These calculated values have been blurred a little, so none is exact

HfO2 (space group Pca21), C_O-Y_Hf complex | approximate HSE06 | binding energy (positive if they attract) (C_O(+1) + Y_Hf(-1) → C_O–Y_Hf(0)) 0.3 eV